Machine-learning estimates, not calculations

surrogate r²SCAN+rVV10 predicts that P-6m2 MoP(0001) on I-42d CdGeAs2(110) (remark: this method failed a lab check: work of separation) has a work of separation (WoS) of 3.32 J/m².
surrogate r²SCAN+rVV10 gives a hexagonal Re(0001)/tetragonal NbTe4(111) junction a work of separation (WoS) of 2.34 J/m².
surrogate r²SCAN+rVV10 gives CuPd(110) on HfO2(−111) (baddeleyite structure) (remark: this method failed a lab check: a work of adhesion's change between two substrates) an interfacial cleavage energy of 1.24 J/m².
surrogate r²SCAN+rVV10 predicts that Fm-3m Au(111) on I-4 BPO4(100) (remark: this method failed a lab check: work of separation) has a work of separation (WoS) of 0.31 J/m².
surrogate r²SCAN+rVV10 gives a cubic Co2MnSn(111)/rhombohedral Ti5Al2C3(0001) junction a work of separation (WoS) of 4.94 J/m².
surrogate r²SCAN+rVV10 predicts that a tetragonal Sr2ZnN2(001)/cubic CaS(100) junction has a work of separation (WoS) of 1.46 J/m².
surrogate r²SCAN+rVV10 gives a hexagonal CaIn2P2(10-10)/cubic ZnSe(110) junction a work of separation (WoS) of 0.67 J/m².
surrogate r²SCAN+rVV10 predicts that a rhombohedral PtCoO2(0001)/cubic Nb3Ge(111) junction has a work of separation (WoS) of 6 J/m².
surrogate r²SCAN+rVV10 predicts that Pm-3m HoMg(110) on R-3 BaSnF6(11-20) (remark: this method failed a lab check: work of separation) has a work of separation (WoS) of 3.31 J/m².
surrogate r²SCAN+rVV10 predicts that a cubic Na(111)/cubic MgCu2(111) junction has a work of separation (WoS) of 1.39 J/m².
surrogate r²SCAN+rVV10 gives a tetragonal SrMoO4(001)/SiO2(001) [P43212] junction a work of separation (WoS) of 2.08 J/m².
surrogate r²SCAN+rVV10 gives a cubic ScPd3(100)/orthorhombic BiInO3(100) junction (remark: this method failed a lab check: work of separation) a work of separation (WoS) of 2.4 J/m².
surrogate r²SCAN+rVV10 predicts that a tetragonal ZnGeP2(100)/orthorhombic CoAsS(100) junction has a work of separation (WoS) of 1.19 J/m².
surrogate r²SCAN+rVV10 gives a cubic LaS(100)/tetragonal Ni3P(110) junction a work of separation (WoS) of 1.99 J/m².
surrogate r²SCAN+rVV10 gives a cubic LiF(100)/rhombohedral Sr2NBr(10-14) junction a work of separation (WoS) of 0.47 J/m².
surrogate r²SCAN+rVV10 predicts that P4/nmm HfSiS(001) on P-3m1 Ti2O(01-11) has a work of separation (WoS) of 1.67 J/m².
surrogate r²SCAN+rVV10 predicts that an orthorhombic RuAs2(010)/hexagonal K3Sb(0001) junction has a work of separation (WoS) of 0.69 J/m².
surrogate r²SCAN+rVV10 predicts that a rhombohedral CaMgC2O6(10-14)/orthorhombic Na2PtO2(001) junction has a work of separation (WoS) of 0.58 J/m².
surrogate r²SCAN+rVV10 predicts that a cubic Pt(100)/tetragonal NbPd3(112) junction has a work of separation (WoS) of 4.72 J/m².
surrogate r²SCAN+rVV10 gives a hexagonal MoP(10-11)/hexagonal MnSb(10-10) junction a work of separation (WoS) of 2.26 J/m².
surrogate r²SCAN+rVV10 gives an orthorhombic AuSn4(010)/orthorhombic TaB(010) junction a work of separation (WoS) of 2.89 J/m².
surrogate r²SCAN+rVV10 predicts that a rhombohedral PdCoO2(01-12)/hexagonal GaS(0001) junction (remark: this method failed a lab check: work of separation) has a work of separation (WoS) of 0.53 J/m².
surrogate r²SCAN+rVV10 predicts that a hexagonal Re(10-10)/orthorhombic TiGe2(111) junction has a work of separation (WoS) of 3.72 J/m².
surrogate r²SCAN+rVV10 gives a cubic CoSi2(110)/monoclinic Pd7Se2(100) junction a work of separation (WoS) of 3.13 J/m².
surrogate r²SCAN+rVV10 predicts that a cubic LaMg3(100)/cubic Sr3BiN(110) junction (remark: this method failed a lab check: work of separation) has a work of separation (WoS) of 0.92 J/m².
surrogate r²SCAN+rVV10 gives a tetragonal Ta2Si(101)/orthorhombic Cu3Ge(001) junction a work of separation (WoS) of 3.54 J/m².
surrogate r²SCAN+rVV10 gives a tetragonal Nb5Te4(100)/cubic Mo(100) junction a work of separation (WoS) of 2.11 J/m².
surrogate r²SCAN+rVV10 gives a hexagonal NdGa2(10-11)/orthorhombic SrZrO3(001) junction (remark: this method failed a lab check: work of separation) a work of separation (WoS) of 1.62 J/m².
surrogate r²SCAN+rVV10 gives an orthorhombic BaH2(100)/tetragonal K2MgH4(001) junction a work of separation (WoS) of 0.47 J/m².
surrogate r²SCAN+rVV10 predicts that an orthorhombic K2S3(100)/orthorhombic Ag2SeO4(011) junction has a work of separation (WoS) of 0.83 J/m².
surrogate r²SCAN+rVV10 gives R-3 MgPdF6(0001) on Pnnm FeP2(010) a work of separation (WoS) of 3.34 J/m².
surrogate r²SCAN+rVV10 predicts that a tetragonal V3B2(201)/cubic ScAl3(110) junction has a work of separation (WoS) of 3.57 J/m².